Compound, Symmetry, Functional, Result
Ra₂Mg(BO₃)₂, #166, ML-r²SCAN+rVV10, E_coh 6.17 eV atom⁻¹
AlHfTaO₆, #102, ML-r2SCAN, estimated minimum vertical gap between the valence and conduction bands 3.49 eV
CaMgCoPd₂, #119, ML-r2SCAN, stiffness matrix element C33 118 GPa
MgNi₃(CO₃)₄, #155, ML-r²SCAN+U shifted to the HSE06 gap, long-wavelength Δn 0.211